crystal, symmetry, method, energy of formation [eV/atom]
SrReO4, I41/a, ML-r2SCAN, -2.36